Estimated by a model fitted to DFT

compound, theory, remark, ideal work of separation (W_sep) [J/m²]
D03 Fe₃Si(110) deposited on α-W(110), ML-estimated r²SCAN+rVV10, -, 5.02
Fd-3m YRh2(100) on I4/mmm Hf3Te2(001), ML-estimated r²SCAN+rVV10, -, 1.55
face-centered cubic Pt(100) deposited on rhombohedral Pd₂₀Te₇(112̄0), ML-estimated r²SCAN+rVV10, -, 3.08
cubic Li₂Se(110) deposited on cubic BaSnO₃(100), ML-estimated r²SCAN+rVV10, -, 1.32
orthorhombic TiSi(001) deposited on tetragonal TaO₂(100), ML-estimated r²SCAN+rVV10, -, 1.59
tetragonal TiH₂(101) deposited on cubic TaIr₃(111), ML-estimated r²SCAN+rVV10, -, 3.68
cubic Laves phase HfMo₂(111) deposited on cubic Cs₂GeF₆(111), ML-estimated r²SCAN+rVV10, this method failed a lab check: work of separation, 0.92
orthorhombic Pd₇Se₄(110) deposited on orthorhombic Ru₅Si₃(010), ML-estimated r²SCAN+rVV10, -, 3.15